# Machine-learning estimates for real and hypothetical materials

## (110)-oriented cubic Ni₄CuGa₃ surface (Im3̄m, no. 229)
an ML model of the study of adsorption in HSE06 (starting from r2SCAN's structures) results
adsorption energy of CH3 by HSE06: 0.8 eV

## (211)-oriented tetragonal Mg₂Ir₅ZnP₂ surface (P4/mbm, no. 127)
an ML model of the study of adsorption in HSE06+D4 (starting from r2SCAN+rVV10's structures) results
adsorption energy of H by HSE06+D4: -1.1 eV

## (001)-oriented tetragonal Ba₄Y₈Zn₃NiO₂₀ surface (I4/mcm, no. 140)
ML-RPBE results
adsorption energy of Cl by RPBE: -1.3 eV

## Mg2TiO4 (Fd-3m), (100) surface
an ML model of the study of adsorption in HSE06+D4 (starting from r2SCAN's structures) results
adsorption energy of H by HSE06+D4: 0.2 eV